Estimates from a network trained on simulations for possibly hypothetical materials (not first-principles results):

With an ML model of a dielectric-dependent hybrid + spin-orbit coupling, we obtain for Ba0.5Pb0.5ZrO3/Sr0.5Pb0.5ZrO3 on CaZrO3(001) (remark: this method failed a lab check) a valence band offset of Ba0.5Pb0.5ZrO3 with respect to Sr0.5Pb0.5ZrO3 of -0.3 eV.
With an ML model of a dielectric-dependent hybrid + spin-orbit coupling, we obtain for a lanthanum scandate/NaTa0.5Sb0.5O3 heterostructure on LaScO3(001) (remark: this method failed a lab check) a valence band offset of LaScO3 with respect to NaTa0.5Sb0.5O3 of 0.3 eV.